# Values estimated by a neural network for materials that may not exist

| formula | space group | case | functional | remark | ionization potential [eV] |
|---|---|---|---|---|---|
| TaRhO₄ | I4₁/a | (001) slab | ML-r²SCAN | - | 6.14 |
| Ag(CH₃)Cl | I2₁3 | (100) slab | ML-r²SCAN | - | 6.22 |
| SrPoO₃ | Pna2₁ | (010) slab | ML-r²SCAN | - | 5.06 |
| rubidium silicide | P-43n | (110) slab | ML-r²SCAN | - | 2.23 |
| cesium magnesium fluoride | P6₃/mmc | (10-10) slab | ML-r2SCAN+rVV10 | - | 6.84 |
| ZrNaRb₄Cl₃O₁₅ | Pnma | (101) slab | ML-r2SCAN+U | - | 5.56 |
| NaKTeO₃ | P-3 | (01-12) slab | ML-r²SCAN | - | 5.12 |
| HoTlS₂ | R-3m | (0001) slab | ML-r2SCAN+rVV10 | 4f levels left out | 4.51 |
| MnCsO₂ | P-1 | (010) slab | ML-r²SCAN | - | 2.15 |
| BiMgF₅ | C2/c | (010) slab | ML-r2SCAN+rVV10 | - | 8.18 |
| magnesium sulfate | I4₁/a | (001) slab | ML-r²SCAN | - | 8.26 |
| CaNbSi2O7 | C2 | (11-1) surface | ML-r²SCAN | - | 4.15 |